Rough figures, taken from calculations and perturbed at random

compound, symmetry, case, theory, remark, result
β-Ga2O3, C2/m, nearest-neighbor pair of zirconium on the gallium site and an iron atom occupying a gallium site, approximate HSE06, -, binding energy (positive if they attract) (Fe_Ga(0) + Zr_Ga(+1) → Fe_Ga–Zr_Ga(+1)) 0.12 eV
"Hf0.5Zr0.5O2 in hafnia's polar orthorhombic form, with Hf and Zr in alternate (001) planes", -, Si interstitial in the +4 charge state, approximate r2SCAN, -, kinetic barrier to long-range diffusion (along [1 0 0]) 1.73 eV
wurtzite AlN, P63mc, H_i-N_i pair, approximate HSE06, -, complex binding energy for total charge +2 -0.12 eV
silicon, -, first-neighbour pair formed by Sn at a site normally held by Si and Te occupying one Si site, approximate HSE06, -, "+2/+1 level, VBM-referenced 0.89 eV"
hexagonal La2O3, -, "interstitial Li atoms, q = +1", approximate r2SCAN, "The lowest form's or the saddle's largest moves, in the smaller cell and then in HSE06, add up to over 0.8 Å, so HSE06's value is less sure", kinetic barrier to long-range diffusion (within the (0 0 1) plane) 0.08 eV
orthorhombic YF3, -, mobile interstitial Sn in charge state +4, approximate r2SCAN, -, migration energy (along [0 1 0]) 0.73 eV
zinc-blende SiGe, F-43m, "Ge vacancy and B at a site normally held by Ge side by side, an ordered alloy", approximate HSE06, B_Ge–v_Ge(0) can rearrange into a lower defect; B_Ge–v_Ge(-1) can rearrange into a lower defect, location of ε(0/-1) above the valence band edge 0.35 eV
hexagonal GeO2, -, Al-on-Ge substitution as a nearest neighbour of Al on the Ge sublattice, approximate HSE06, the host may rearrange around Al_Ge–Al_Ge(+1); a lower state of Al_Ge–Al_Ge(+1) may be missing, "complex binding energy, Al_Ge(0) + Al_Ge(+1) → Al_Ge–Al_Ge(+1) 1.51 eV"
4H-SiC, P63mc, S on C's site, approximate HSE06, -, transition level above valence band (+1/0) 2.95 eV
wurtzite ZnO, -, nitrogen on the oxygen site paired with a silicon atom occupying a zinc site, approximate HSE06, -, reaction energy gain for N_O(-1) + Si_Zn(+2) → N_O–Si_Zn(+1) 1.71 eV
theta-Al2O3, -, N_O-Si_Al pair, approximate HSE06, -, binding energy of the complex formed via N_O(0) + Si_Al(+1) → N_O–Si_Al(+1) 0.6 eV
h-BN, P63/mmc, substitutional B on the N sublattice paired with Mg replacing a B atom, approximate HSE06, -, "binding energy, neutral complex from neutral partners 3.46 eV"
monoclinic HfO2, -, Sc substituting for Hf adjacent to the Sn_Hf substitutional defect, approximate HSE06, the host may rearrange around Sc_Hf(+1), binding energy (positive if they attract) (Sc_Hf(+1) + Sn_Hf(+1) → Sc_Hf–Sn_Hf(+2)) 0.28 eV
zinc-blende GaSb, -, diffusing Ni interstitials [0], approximate r2SCAN, -, diffusion barrier (in all three dimensions) 0.25 eV
zinc-blende InP, -, S_P-V_P pair, approximate HSE06, the host may rearrange around S_P–v_P(0), binding energy associated with S_P(+1) + v_P(-1) → S_P–v_P(0) 0.07 eV
wurtzite GaN, -, In_Ga-V_Ga complex, approximate HSE06, In_Ga–v_Ga can rearrange into a lower defect, binding energy (positive if they attract) (In_Ga(0) + v_Ga(-2) → In_Ga–v_Ga(-2)) -0.38 eV